Estimates, from a fitted model

For each compound: ML-estimated bulk modulus [GPa]; ML-estimated energy of formation [eV/atom]; ML-estimated mean atomic volume [Å³]
NCl₃: 6.8 0.09 25.0
TbHf4: 90 -0.06 24.1
MgCu₃Br₂H₆O₆: 38 -1.18 11.48
tantalum selenide Ta₈Se: 190 -0.22 18.05
C2/m Zr6N5: 220 -1.80 13.07
Ti3In0.8Al0.3C1.8: 160 -0.81 13.61
SbTe: 38 -0.12 31.7
chromium oxide CrO₁₂: 10 -0.20 14.88
NaTa₃Se₄O₁₆: 42 -1.94 14.74
I-43m Zn10.63Co2.28Tc0.06: 120 -0.12 13.73
LiSc₀.₉₉Cr₀.₀₁SiO₄: 130 -3.33 10.65
intermetallic Au₀.₁₅Ti₀.₈₅: 130 -0.17 17.02
copper magnesium sulfide CuMgS₂: 70 -0.92 19.04
zirconium boride Zr₅B₂: 120 -0.48 17.81
Ti₆CoSiC₄: 190 -0.88 11.63
SiW: 260 -0.24 13.92
Sr0.01Eu0.99: 11 -0.07 48.5
Sr₇Zn₃Ge₆As₂O₁₉: 80 -2.32 16.04
intermetallic Fe₀.₉₄Ni₀.₀₆: 150 0.01 11.84
terbium tungsten oxide Tb₆WO₁₂: 150 -3.58 13.78
Co4NiGe5: 160 -0.23 13.14
Mn₀.₉₉H₀.₀₁Te: 37 -0.55 26.1
magnesium mercury arsenide Mg₀.₈Hg₀.₂As₄: 43 -0.21 23.4
lanthanum cobalt phosphide LaCoP: 100 -1.11 19.27
YNi4P12: 140 -0.50 14.78
BiBrPbS2: 36 -0.59 26.6
manganese tin selenide MnSnSe₃: 37 -0.59 24.5
iridium oxide IrO: 290 -0.42 11.20
zinc manganese selenide Zn₀.₈₄Mn₀.₁₆Se: 62 -0.86 23.1
GdSeF: 90 -3.13 19.62
indium tungsten oxide In₂W₂O₇ (Fd3̄m, cubic): 200 -1.96 12.10
Mn2.43Fe0.4559Ba0.0141Ca0.12Al1.98Si3O12: 180 -2.93 9.86